# Values estimated by a neural network for materials that may not exist

With ML-r²SCAN, we obtain for SrLaAgGe2Au [Amm2, No. 38] a bulk modulus of 69 GPa.
With ML-r²SCAN, we obtain for Mg3Ni20As6 [Fm-3m, No. 225] a bulk modulus of 171 GPa.